amorphous Si68La20Mg12 oxide by ML-HSE06 (remark: a learned potential made the glass) -> estimated bandgap with tail states 5.7 eV
S0.63Sb0.21Si0.16 glass by ML-r²SCAN+D3 (remark: a learned potential made the glass) -> estimated electronic band gap ignoring tail states 2.3 eV
silicon scandium yttrium oxynitride glass (Si0.48Sc0.44Y0.08O1.039N0.467) by ML-HSE06 (remark: a learned potential made the glass) -> estimated bandgap with tail states 4.2 eV
amorphous Si51Al37Mg12 oxide by ML-HSE06 (remark: a learned potential made the glass) -> estimated bandgap with tail states 5.6 eV